# A fitted model's guesses (not calculations)

an ML model of a dielectric-dependent hybrid + SOC run on LaAlxSc1−xO3 (x = 0.5)/KTaxNb1−xO3 (x = 0.25) interface on Ba0.5Pb0.5Hf0.25Sn0.75O3(001) (remark: this method failed a lab check) finished: conduction band offset ΔEc (positive if lower in the first layer) = -3.06 eV
an ML model of a dielectric-dependent hybrid + SOC run on YxBi1−xScO3 (x = 0.5)/BaTiO3 interface on La0.5Bi0.5ScO3(001) (remark: this method failed a lab check) finished: conduction band offset ΔEc (positive if lower in the first layer) = -1.65 eV
an ML model of a dielectric-dependent hybrid + SOC run on LaInO3/SrHfO3 interface on PrScO3(001) (remark: this method failed a lab check) finished: conduction band offset ΔEc (positive if lower in the first layer) = 0.74 eV
an ML model of a dielectric-dependent hybrid + SOC run on β-Ga2O3/β-Al1.25In0.5Ga0.25O3 interface on β-Al0.5Ga1.5O3(−201) (remark: this method failed a lab check) finished: conduction band offset ΔEc (positive if lower in the first layer) = 0.58 eV